Surrogate-model predictions

film of PtTe2 (0001) on ZrTe2 (0001) | estimated r2SCAN+rVV10 | work of separation: 0.41 J m-2
film of Bi2MgO6 (100) on BaHCl (001) | estimated r2SCAN+rVV10 | work of separation: 0.56 J m-2
film of δ-NbN (100) on LaS (100) | estimated r2SCAN+rVV10 | work of separation: 1.11 J m-2
Pbam Ru5Si3(010) on P4/nmm NdOCl(001) | estimated r2SCAN+rVV10 (remark: this method failed a lab check: work of separation) | work of separation: 0.59 J m-2
antifluorite-structured Na2O (110)/Hf (0001) interface | estimated r2SCAN+rVV10 (remark: this method failed a lab check: a work of adhesion's change between two substrates) | work of separation: 1.98 J m-2
film of PbTe (100) on GaSe (0001) (P63/mmc) | estimated r2SCAN+rVV10 | work of separation: 0.28 J m-2
film of CaZn2P2 (0001) on ZnSe (111)A | estimated r2SCAN+rVV10 | work of separation: 0.86 J m-2
film of Pt2Si (112) on ScAs (100) | estimated r2SCAN+rVV10 | work of separation: 1.73 J m-2
film of TbZn (110) on RbTmO2 (10-14) | estimated r2SCAN+rVV10 (remark: this method failed a lab check: work of separation) | work of separation: 1.44 J m-2
film of Mo2N (101) on TiTc (100) | estimated r2SCAN+rVV10 | work of separation: 6.16 J m-2
film of GdSb (100) on LaBr3 (11-20) | estimated r2SCAN+rVV10 (remark: this method failed a lab check: work of separation) | work of separation: 0.54 J m-2
film of ScSe (100) on Ru (10-11) | estimated r2SCAN+rVV10 | work of separation: 2.61 J m-2